According to ML-r2SCAN, TiCrTc2 [Fm-3m, no. 225] has an estimated band gap of 0.00 eV.

According to ML-r2SCAN, Ga2AsSb (110) contacted by ScAg has an interface energy E_int of -0.86 J m⁻².

According to ML-r2SCAN+U, Np2VCu2P2O11 [P21/c] (at 300 K) has a lattice thermal conductivity without isotope scattering of 1.78 W/m·K.

At the ML-r2SCAN level, the (010) surface of Cu2HgSiSe4 [Pmn21] shows an IP of 5.05 eV.